# Neural-network predictions for known or invented materials (not simulated directly)

CoP2O4 [P42/m] / ML-r2SCAN+U / hole mass 5.1 m₀
C10H12O4P [P21] / ML-r2SCAN+rVV10 / hole mass 8.4 m₀
AgIn(BF4)2 [P-3] / ML-DFT (r2SCAN) / hole mass 7.6 m₀
Na(CH4ON2)Br·H2O [C2] / ML-r2SCAN+rVV10 / hole mass 5.8 m₀
Ba2SrMgMn4Fe4O14 [Cc] / ML-DFT (r2SCAN) / hole mass 15.5 m₀
Ce3Tl15ZnS13 [Pmc21] / ML-r2SCAN+rVV10 / hole mass 9.7 m₀
GaV2O4 [I41md] / ML-r2SCAN+U / hole mass 4.8 m₀
Ag2HfGeO5 [Pna21] / ML-r2SCAN+rVV10 / hole mass 5.9 m₀
CsLiCeS3 [P21/m] / ML-r2SCAN+rVV10 / hole mass 3.7 m₀
K2PbGeCl6 [Pc] / ML-r2SCAN+rVV10 / hole mass 0.47 m₀
Po2TeS9 [P212121] / ML-DFT (r2SCAN) / hole mass 2.28 m₀
Zn2AuAlS4 [I-42m] / ML-r2SCAN+rVV10 / hole mass 1.13 m₀
Sr2CaMn2CuO8 [C2] / ML-r2SCAN+U / hole mass 1.39 m₀
La2TbTiO6 [P-62m] / ML-r2SCAN+U / hole mass 8.2 m₀
Cd2SiS4 [I-4] / an ML model of a calculation of effective masses (r2SCAN on HSE06's structure, without spin-orbit coupling) / direction-averaged hole mass 1.36 m₀
BiSrVS5 [Pna21] / ML-DFT (r2SCAN) / hole mass 2.36 m₀